# Properties predicted by machine learning (not simulated directly)

With ML-r²SCAN, we obtain for tetragonal Ca5Si3 (301) (space group I4/mcm, tetragonal) a specific surface energy of 0.8 J m-2. With ML-r2SCAN+rVV10, we obtain for rhombohedral Ba3MgUS6 (11-20) (space group R-3c, rhombohedral) a specific surface energy of 0.8 J m-2. Calculations on monoclinic Ta6ZrSe14 (001) (space group Cm, monoclinic) with ML-r2SCAN+D4 yield a specific surface energy of 0.1 J m-2. Calculations on monoclinic Cr5S8 (110) (space group C2/m, monoclinic) with ML-r²SCAN yield a specific surface energy of 0.7 J m-2. With ML-r2SCAN+rVV10, we obtain for monoclinic Si3As2S3 (100) (space group C2, monoclinic) a specific surface energy of 0.6 J m-2. With ML-r2SCAN+rVV10, we obtain for monoclinic Mg5P2I4 (22-1) (space group Cm, monoclinic) a specific surface energy of 0.4 J m-2. With ML-r²SCAN, we obtain for rhombohedral Ni(OH)Cl (11-20) (space group R3m, rhombohedral) a specific surface energy of 0.7 J m-2. Calculations on orthorhombic Y5Si6 (131) (space group Cmmm, orthorhombic) with ML-r²SCAN yield a specific surface energy of 1.1 J m-2. With ML-r²SCAN, we obtain for monoclinic Nb3MoRu (010) (space group P2/c, monoclinic) a specific surface energy of 2.7 J m-2. With ML-r²SCAN, we obtain for orthorhombic ThMoB4 (100) (space group Cmmm, orthorhombic) a specific surface energy of 2.5 J m-2. With ML-r²SCAN, we obtain for monoclinic Ti6Nb18SnP2 (021) (space group C2/m, monoclinic) a specific surface energy of 2.2 J m-2. Calculations on the (10-11) surface of Rb2Ca2Ge2O7 (space group P-31m) with ML-r²SCAN yield a specific surface energy of 0.8 J m-2.